Approximate values from a learned model for possibly hypothetical materials

We ran ML-r2SCAN+rVV10 with HSE06 band edges on the SiS2(110) (Ibam)/MgCl2(0001) (P-3m1) heterojunction and found that its valence offset (film less substrate) is 2.16 eV.
When the junction between β-Ga2O3 and β-AlxIn1−xGaO3 (x = 0.5) (substrate: β-Ga2O3(−201)) is calculated with an ML model of a dielectric-dependent hybrid+SOC (remark: this method failed a lab check), the hole barrier from the first layer into the second is -0.41 eV.
When the SrAu2O4(100) (I41/a)/MgSc2S4(110) (Fd-3m) heterojunction is calculated with ML-r2SCAN+rVV10 with HSE06 band edges, the valence offset (film less substrate) is -0.64 eV.
When SrNbVO6 [P3] is calculated with ML-r2SCAN, the hole mass is 4.2 m_e.
We ran ML-r2SCAN on the MgSn2F10 (001) surface [C2/m] and found that its ionization potential is 10.27 eV.
When Be(0001) on top of polar orthorhombic hafnia-structured ZrO2(110) is calculated with ML-r2SCAN+rVV10 (remark: this method failed a lab check), the work of separation is 1.51 J/m².
When a P interstitial defect in Cu2MgGeTe4 [I-4] is calculated with an ML model of the study of a defect (r2SCAN, against HSE06's band edges) (remark: further charges may be stable), the defect's formation energy in mid-gap, under the growth that favours it is 2.25 eV.
When Ti(0001) on SiO2(001) (α-cristobalite structure) is calculated with ML-r2SCAN+rVV10 with HSE06 band edges, the electron barrier is 2.71 eV.
When the Mg2HgZnSe4 (102) surface [I-42m] is calculated with ML-r2SCAN, the ionization potential is 6.11 eV.
We ran ML-r2SCAN on Zr2CoSn2 [C2/m] and found that its bulk modulus is 112 GPa.
We ran ML-r2SCAN on a neutral Ir-site vacancy in Ir2TaSi [Fm-3m] (under iridium-rich conditions) and found that its formation energy is -0.25 eV.
When Zn(0001) on CaCO3(10−14) (calcite structure) is calculated with ML-r2SCAN+rVV10 (remark: this method failed a lab check), the work of separation is 0.44 J/m².
When Ca2ScPO6 [P1] is calculated with ML-HSE06, the predicted band gap is 6.00 eV.
We ran ML-HSE06 on MgGaYSe4 [I-4] and found that its predicted band gap is 2.80 eV.
When the Ni31In (110) surface [I4/mmm] is calculated with ML-RPBE, the adsorption energy of N by RPBE is -0.30 eV.
We ran ML-r2SCAN on glassy 54.1Bi2O3·25.7P2O5·16.5GeO2·3.7B2O3 (remark: a learned potential made the glass) and found that its static dielectric constant is 18.8.
We ran ML-r2SCAN with HSE06's shift on glassy Ga14Sb7Te79 (remark: a learned potential made the glass; this method failed a lab check) and found that its predicted Tauc gap is 0.62 eV.
We ran ML-r2SCAN on Cu2SnBS4 [I-4] (remark: without LO-TO splitting) and found that its highest zone-center phonon is 610 cm-1.
We ran ML-r2SCAN with HSE06 band edges on a Li substitutional on Ra in RaZnO2 [Pnma] (in the growth regime where the defect forms most readily) (remark: further charges may be stable) and found that its formation energy with Fermi level in mid gap is 0.91 eV.
When the Gd3InAs12O36 (010) surface [Cm] is calculated with ML-r2SCAN, the ionization potential is 7.64 eV.
When Rb4Li2SnO5 [Fdd2] is calculated with ML-r2SCAN, the hole mass is 11.7 m_e.
We ran ML-r2SCAN on HfMo2 on a GaAs(001) substrate and found that its interface energy is 0.41 J/m².
When a film of Hf5Te4(100) (I4/m) on Ca2Ge(100) (Pnma) is calculated with ML-r2SCAN+rVV10 with HSE06 band edges (remark: this method failed a lab check), the electron barrier is 0.62 eV.
We ran ML-r2SCAN with HSE06's shift on glassy 62.6P2O5·26.1SrO·11.3Ta2O5 (remark: a learned potential made the glass; this method failed a lab check) and found that its predicted Tauc gap is 5.64 eV.